Estimated by a model fitted to DFT

HfZrO$_4$ (space group Pc, no. 7), Cd-Li pair ($\mathrm{Cd_{Zr}}$–$\mathrm{Li_{i}}$), an ordered alloy / ML-HSE06 (remark: shallow levels aren't counted) / (+/0) donor level above the valence band 0.88 eV
monoclinic HfO2 (space group P21/c), Si on O's site next to interstitial Na / estimated HSE06 (remark: shallow levels aren't counted) / (+/0) donor level above the valence band 3.12 eV
bixbyite In$_2$O$_3$, Re-F pair ($\mathrm{Re_{In}}$–$\mathrm{F_{i}}$) / estimated HSE06 (remark: shallow levels aren't counted) / (2+/+) double donor level above the valence band 2.13 eV
monoclinic ZrO2 (space group P21/c), F on O's site next to interstitial vanadium (V, which isn't a vacancy) / ML-estimated HSE06 (remark: shallow levels aren't counted) / (+/0) donor level above the valence band 4.46 eV
α-Al$_2$O$_3$, F-S pair ($\mathrm{F_{O}}$–$\mathrm{S_{O}}$) / estimated HSE06 (remark: shallow levels aren't counted) / (5+/3+) transition level above the valence band 0.21 eV
hexagonal La$_2$O$_3$ (space group P$\bar{3}$m1, no. 164), Mg-O pair ($\mathrm{Mg_{La}}$–$\mathrm{O_{i}}$) / ML-HSE06 (remark: shallow levels aren't counted) / (+/-) transition level above the valence band 1.11 eV
rutile GeO2 (space group P42/mnm), Te on O's site next to interstitial Fe / surrogate HSE06 (remark: shallow levels aren't counted) / (3+/2+) triple donor level above the valence band 0.82 eV
zincblende SiGe, S-Be pair ($\mathrm{S_{Ge}}$–$\mathrm{Be_{i}}$), an ordered alloy / ML-HSE06 (remark: shallow levels aren't counted) / (+/0) donor level above the valence band 0.6 eV